# Machine-learning estimates for possibly hypothetical materials

We ran an ML model of a dielectric-dependent hybrid with spin–orbit coupling on the interface of La₀.₅Bi₀.₅Al₀.₅Lu₀.₅O₃ with BiAlO₃ (substrate: KNbO₃(001)) (remark: this method failed a lab check) and found that its barrier height for holes going from La₀.₅Bi₀.₅Al₀.₅Lu₀.₅O₃ to BiAlO₃ is 0.24 eV.